These calculated values have been blurred a little, so none is exact.

[approximate DFT-r2SCAN] The intergranular segregation free energy for Br in Al at 550 K is -1.59 eV.
Method: approximate DFT-r2SCAN; property: intergranular segregation free energy; structure: the Ga impurity in Ru at T = 800 K; value: about -0.79 eV.
The value we adopt for the approximate DFT-r2SCAN intergranular segregation free energy of the Br impurity in Ir at T = 400 K is -1.92 eV.
Approximate DFT-r2SCAN intergranular segregation free energy for the Al impurity in Rh at T = 500 K: about -0.09 eV.
Based on approximate DFT-r2SCAN, the intergranular segregation free energy for the Co impurity in Mo at T = 700 K is estimated at -1.00 eV.
What does approximate DFT-r2SCAN give for the intergranular segregation free energy of the Rh impurity in Ta at T = 400 K? about 0.0 eV.
This section concerns the Cl impurity in Rh at T = 650 K, whose intergranular segregation free energy in approximate DFT-r2SCAN is -1.4 eV.
